# Properties predicted by machine learning

Task: estimate the ML-r2SCAN+rVV10 result for α-In₂Se₃ monolayer (octahedral In down) contacted by W(110).
Answer: work per unit area to rigidly separate the interface 5.17 J/m²

Q: What does ML-r2SCAN+U give for LiTiMoO₄ [Cmcm, #63]?
A: The hole effective mass is 4.4 m0.

Q: What does ML-r2SCAN+rVV10 with HSE06 band edges give for rhombohedral Ba₂NF(101̄4) on a cubic MgAl₂O₄(110) substrate?
A: The E_v(film) - E_v(substrate) is 3.78 eV.

Task: estimate the ML-r2SCAN+rVV10 result for Y₆Mg₆CoRu₂ [P2₁3, #198].
Answer: shear modulus μ 26.3 GPa

Task: estimate the ML-r2SCAN+U result for Y3Er3TeSe2O18 [P21].
Answer: bulk elastic modulus 129 GPa

Q: What does ML-DFT (r2SCAN) give for the (110) facet of Ta₃Nb₁₇Mo₄Pd₂ [C222₁, #20]?
A: The specific surface energy is 2.66 J/m².

Q: What does ML-DFT (r2SCAN) give for Rb₅Ba₈Al₃₅Cu₈Ni₈ [R3̄m, #166]?
A: The plasma frequency ω_p is 2.51 eV.

Task: estimate the ML model of a dielectric-dependent hybrid with spin–orbit coupling result for β-Al0.75Ga1.25O3/β-Al1.25In0.5Ga0.25O3 on β-Al1.25In0.25Ga0.5O3(001) (remark: this method failed a lab check).
Answer: E_c(second layer) - E_c(first layer) -0.24 eV

Q: What does ML-G0W0 with spin-orbit coupling give for FrNaSiS3 [C2/m]?
A: The predicted energy gap is 5.04 eV.

Q: What does ML-DFT (r2SCAN) give for W₂NiC₃ [R3m, #160]?
A: The bulk elastic modulus is 344 GPa.

Task: estimate the ML-r2SCAN, quasi-harmonic to first order result for SmCoMg2 [Cmcm].
Answer: r²SCAN orientation-averaged coefficient of linear thermal expansion at 300 K 14.9 10⁻⁶/K

Q: What does ML-r2SCAN+rVV10 give for a-Si₀.₆Al₀.₃₆Ti₀.₀₄O₁.₈₂ (remark: a learned potential made the glass)?
A: The Young's modulus is 81 GPa.